* TiTaN₂ [P4/mmm], Ta_Ti–Ti_Ta double antisite, charge: 0: ML-r2SCAN total energy change on exchanging the positions of two nearby atoms -0.29 eV
* Ca2LaZn6 [P6/mmm]: ML-r2SCAN formation energy -0.31 eV per atom
* (100)-oriented Mg₂ZnSe₂S surface [Cmc2₁]: ML-r²SCAN+rVV10 ionisation energy 6.63 eV
* Rb₂Li₃Cd₂InP₂Se₁₀ [P-1]: ML-r2SCAN K0 20.3 GPa